Neural-network predictions for possibly hypothetical materials (not calculations).

ML-DFT-r2SCAN run on Pd₃Cu₃ErAcO₁₂ (space group P1, triclinic), T = 300 K finished: phononic thermal diffusivity = 1.88 mm²/s
ML-DFT-r2SCAN run on Zn₃Cu₂Sr (space group P6/mmm, hexagonal) finished: 12 component of the elastic stiffness tensor in Voigt notation = 51 GPa
ML-DFT-r2SCAN run on AlZnAsS (space group R3m, rhombohedral) finished: largest longitudinal piezoelectric voltage constant = 12 mV m/N
ML-DFT-r2SCAN run on Rb₆TeO₆ (space group R-3, rhombohedral) finished: hole mass parallel to the c-axis = 11.7 m_0
ML-DFT-r2SCAN run on Mn₄Cu₃LaN₁₂ (space group Im-3, cubic) finished: Curie–Weiss θ = 345 K
ML-r²SCAN shifted to the HSE06 gap run on Pt₅Ta₄Sb₅ (space group I-4, tetragonal) finished: real part of the complex refractive index at 589 nm = 5.43
ML-DFT-r2SCAN run on TiUZrHoB₆ (space group Cmcm, orthorhombic) finished: spectral extent of optical hyperbolicity = 0.000 eV
ML-DFT-r2SCAN run on Al₅CoHf (space group P4/mmm, tetragonal) finished: spectral reflectance R(λ) at 550 nm = 47.8 %
ML-r²SCAN+rVV10 shifted to the HSE06 gap run on PbZr2O6 (space group C2/m) finished: direct-transition absorption coefficient α(589 nm) = 0.0 per μm
ML-r²SCAN+rVV10 with HSE06 band edges run on Sr5P8 (space group C2/m), Si on P's site, in the growth that favours it most (remark: further charges may be stable) finished: defect formation energy at the valence band maximum (q = 0) = 1.24 eV
ML-PBE0, of the electrons alone, at long wavelengths run on Hf₃Zn₃LuF₂₁ (space group C2/c, monoclinic) finished: birefringence δ = 0.013
ML-DFT-r2SCAN run on PtTa₄Si (space group P4/mcc, tetragonal) finished: volume-specific absorption cross-section σ_abs/V of a small sphere in H₂O (400–700 nm) = 11.3 μm²/μm³